Ag<sub>2</sub>CdSiTe<sub>2</sub>Se<sub>2</sub> [Fmm2] | ML-r2SCAN+rVV10 and r2SCAN | highest polar LO phonon frequency: 395 cm^-1
Cu(NbF<sub>6</sub>)<sub>2</sub> [P-1] | ML-r2SCAN+rVV10 and HSE06 | highest polar LO phonon frequency: 771 cm^-1
Na3As [P63/mmc] | ML-r2SCAN and r2SCAN+rVV10 | highest polar LO phonon frequency: 224 cm^-1
C16H24N6O10 [P-1] | ML-r2SCAN | highest polar LO phonon frequency: 3529 cm^-1
BaZn(SO<sub>4</sub>)<sub>2</sub> [P-3] | ML-r2SCAN | highest polar LO phonon frequency: 1233 cm^-1
CaMgGe<sub>2</sub>O<sub>6</sub> [P2<sub>1</sub>/c] | ML-r2SCAN and HSE06 | highest polar LO phonon frequency: 894 cm^-1
Cd(AsF<sub>6</sub>)<sub>2</sub> [P-1] | ML-r2SCAN+rVV10 and HSE06 | highest polar LO phonon frequency: 792 cm^-1
CaFe2O4-type BaLa<sub>2</sub>O<sub>4</sub> | ML-r2SCAN and r2SCAN+rVV10 | highest polar LO phonon frequency: 544 cm^-1
K<sub>2</sub>Ti<sub>3</sub>V<sub>2</sub>Pb<sub>3</sub>O<sub>10</sub>F<sub>4</sub> [P1] | ML-r2SCAN and r2SCAN+rVV10 | highest polar LO phonon frequency: 821 cm^-1
BaAl2Se2S2 [Cccm] | ML-r2SCAN and r2SCAN+rVV10 | highest polar LO phonon frequency: 483 cm^-1
Y<sub>2</sub>GaVO<sub>7</sub> [Imma] | ML-r2SCAN | highest polar LO phonon frequency: 788 cm^-1
ordered Rb<sub>0.5</sub>Na<sub>1.5</sub>CdSbHS<sub>4</sub> [R3] | ML-r2SCAN+rVV10 and r2SCAN | highest polar LO phonon frequency: 1886 cm^-1
LuNbSe<sub>4</sub> [C2/c] | ML-r2SCAN | highest polar LO phonon frequency: 300 cm^-1
GeAs<sub>2</sub>O<sub>4</sub> [P1] | ML-r2SCAN+rVV10 and r2SCAN | highest polar LO phonon frequency: 856 cm^-1
NaGa(CO<sub>3</sub>)(OH)<sub>2</sub> [Imma] | ML-r2SCAN | highest polar LO phonon frequency: 3689 cm^-1
CaP<sub>2</sub>S<sub>4</sub> [P1] | ML-r2SCAN and r2SCAN+rVV10 | highest polar LO phonon frequency: 581 cm^-1